ML estimates for known or invented materials (not first-principles results)

orthorhombic LaAsTe(101) covered by cubic BaTe(100) | ML-r2SCAN+rVV10 (remark: this method failed a lab check) | work of separation: 0.53 J m-2
columbite CaNb2O6(100) covered by orthorhombic TlF(100) | ML-r2SCAN+rVV10 (remark: this method failed a lab check) | work of separation: 0.69 J m-2
cubic OsSi(100) covered by cubic CsBr(110) | ML-r2SCAN+rVV10 (remark: this method failed a lab check) | work of separation: 0.64 J m-2
SiC(110) (F-43m) covered by orthorhombic CaSO4(100) | ML-r2SCAN+rVV10 (remark: this method failed a lab check) | work of separation: 0.83 J m-2
I41/a ZrGeO4(001) on P63/mmc AgAlO2(11-20), fit 2 | ML-r2SCAN+rVV10 (remark: this method failed a lab check) | work of separation: 1.28 J m-2
monoclinic Co2Al9(001) covered by cubic BaF2(111) | ML-r2SCAN+rVV10 (remark: this method failed a lab check) | work of separation: 0.87 J m-2
cubic AlSb(110) covered by α-W(100) | ML-r2SCAN+rVV10 (remark: this method failed a lab check) | work of separation: 3.20 J m-2
trigonal HfTe2(0001) covered by α-Al(100) | ML-r2SCAN+rVV10 (remark: this method failed a lab check) | work of separation: 0.43 J m-2